Estimated by a model fitted to DFT

Within ML-predicted r2SCAN+rVV10, a film of cubic ZrC(100) on cubic PtAl(110) is found to have an interfacial work of separation of 2.65 J/m2.

F-43m BP(110) on Fdd2 Ag2O3(010) was studied in ML-predicted r2SCAN+rVV10, where its interfacial work of separation equals 4.74 J/m2.